{"formula": "Zr2V3Fe", "sg": "P63/mmc", "xc": "ML-DFT (r2SCAN)", "Drude plasma energy ħΩ_p [eV]": 2.5}
{"formula": "monolayer PtTe2 on Mo(100)", "xc": "ML-r²SCAN+rVV10", "rigid work of separation [J m⁻²]": 2.9}
{"formula": "C12H8CdCl2B2", "sg": "P-3m1", "xc": "ML-r²SCAN+rVV10", "effective mass of electrons [m_e]": 0.9}
{"formula": "Rb3K2ReO6", "sg": "C2/m", "xc": "ML-hybrid DFT (HSE06)", "ε_∞": 3.3}
{"formula": "BaAg2SnOS3", "sg": "P1", "xc": "ML-hybrid DFT (HSE06)", "ε_∞": 5.4}
{"formula": "Ti5Si4(001) (P41212) deposited on Ca2SiO4(010) (Pnma)", "xc": "ML-r²SCAN+rVV10 with HSE06 band edges", "remark": "this method failed a lab check", "n-type Schottky barrier height [eV]": 1.5}
{"formula": "ThMo4Si3 (1 0 1) surface", "sg": "I4/mcm", "xc": "ML-DFT (r2SCAN)", "specific surface energy [J m⁻²]": 2.1}
{"formula": "Mo3Sc on amorphous HfSiO4", "xc": "ML-DFT (r2SCAN)", "remark": "a learned potential made the glass", "unrelaxed work of adhesion [J m⁻²]": 2.5}
{"formula": "V2RuRh (1 1 0) surface", "sg": "Fm-3m", "xc": "ML-DFT (PBEsol)", "work function φ [eV]": 4.7}
{"formula": "GaAsP (18.75% P)/GaAsSb (6.25% Sb) heterojunction, strained to AlP0.5625Sb0.4375 (001)", "xc": "ML-HSE06 with spin–orbit coupling", "remark": "this method failed a lab check", "conduction band lineup (GaAs0.9375Sb0.0625 measured from GaAs0.8125P0.1875) [eV]": -0.1}
{"formula": "amorphous Si65Sc19Y16 oxynitride with 12% N", "xc": "ML-hybrid DFT (HSE06)", "remark": "a learned potential made the glass", "estimated band gap including tail states [eV]": 4.9}
{"formula": "amorphous S41Ge32As16Si11", "xc": "ML-r²SCAN+D3", "remark": "a learned potential made the glass", "estimated band gap (tail states excluded) [eV]": 1.6}
{"formula": "CeCl3·7H2O (0 0 1) surface", "sg": "P-1", "case": "from the bulk band edges", "xc": "ML-r²SCAN+rVV10", "IP [eV]": 4.5}
{"formula": "Mg3IrPd2In3", "sg": "P-62m", "xc": "ML-DFT (r2SCAN)", "Drude plasma energy ħΩ_p [eV]": 4.8}
{"formula": "ScCoNiSi3", "sg": "I4/mmm", "xc": "ML-DFT (PBEsol)", "intrinsic resistivity at 300 K [μΩ-cm]": 32}
{"formula": "CdCN2(01-12) (R-3m)/ZrO2(100) (Pca21) junction", "xc": "ML-r²SCAN+rVV10 with HSE06 band edges", "valence band lineup (CdCN2 measured from ZrO2) [eV]": 1.9}
{"formula": "Hf4Sn4Se9S3", "sg": "Pnma", "xc": "ML-r²SCAN+rVV10", "mean linear CTE at 300 K [ppm/°C]": 11}
{"formula": "ordered Ba0.5Ca0.5La", "sg": "P4mm", "xc": "ML-DFT (r2SCAN)", "bulk elastic modulus [GPa]": 16}
{"formula": "Zr2RhCu (3 0 1) surface", "sg": "P21/m", "xc": "ML-DFT (r2SCAN)", "adsorption energy E_ads of N at the r2SCAN level [eV]": -2.1}
{"formula": "HfTe2 contact to monolayer HfS2", "xc": "ML-r²SCAN+rVV10", "rigid work of separation [J m⁻²]": 0.2}
{"formula": "CrB(010) (Cmcm) deposited on KCl(100) (Fm-3m)", "xc": "ML-r²SCAN+rVV10 with HSE06 band edges", "remark": "this method failed a lab check", "n-type Schottky barrier height [eV]": 1.5}
{"formula": "Cu3Au(100) (Pm-3m) deposited on Ba2ZrO4(001) (I4/mmm)", "xc": "ML-r²SCAN+rVV10 with HSE06 band edges", "remark": "this method failed a lab check", "n-type Schottky barrier height [eV]": 1.2}
{"formula": "RhPb2 on a Si(110) substrate, with segregated Zr", "xc": "ML-r²SCAN with HSE06 band edges", "remark": "this method failed a lab check", "n-type Schottky barrier height [eV]": 0.5}
{"formula": "InGaP (43.75% In)/In0.5Ga0.5As0.375P0.625 heterojunction, strained to GaAs (001)", "xc": "ML-HSE06 with spin–orbit coupling", "remark": "this method failed a lab check", "conduction band lineup (In0.5Ga0.5As0.375P0.625 measured from In0.4375Ga0.5625P) [eV]": -0.2}